1. SnGeSe4 (P-42c): ML-r2SCAN+rVV10 hole mass 1.02 m0
2. Ag$_4$YGe$_2$AsO$_9$ (P$\bar{1}$): ML-r2SCAN+rVV10 hole mass 2.33 m0
3. SnRaRb$_2$Te$_4$ (I$\bar{4}$2m): ML-r2SCAN+rVV10 hole mass 0.99 m0
4. RbSbF$_6$ (C2): ML-r2SCAN+rVV10 hole mass 23.2 m0
5. Hg$_3$Cd$_4$ZnO$_8$ (R3m): ML-r2SCAN+rVV10 hole mass 1.87 m0
6. Ga$_7$MnSi$_8$O$_{28}$ (P1): ML-DFT (r2SCAN) hole mass 17.5 m0
7. Nb$_{24}$PdLa$_7$O$_{72}$ (P1): ML-DFT (r2SCAN) hole mass 20.4 m0
8. MgCuRbS$_2$ (Cmme): ML-r2SCAN+rVV10 hole mass 1.29 m0
9. CsCr3Se3 (P63/m): ML-DFT (r2SCAN) hole mass 8.2 m0
10. C$_8$H$_3$TaOP$_2$ (P2$_1$/c): ML-r2SCAN+rVV10 hole mass 2.99 m0
11. In$_3$Nd$_3$Sb$_4$ (I$\bar{4}$3d): ML-DFT (r2SCAN) hole mass 0.75 m0
12. Ga$_2$MnGeN$_4$ (Cc): ML-r2SCAN+rVV10 hole mass 2.56 m0